| Compound | Space group | System | Method | Adsorption energy of H by HSE06 [eV] |
|---|---|---|---|---|
| Sc4GaCBi | Cmcm | (1 1 0) facet | an ML model of the study of adsorption in HSE06 (starting from r²SCAN's structures) | -0.82 |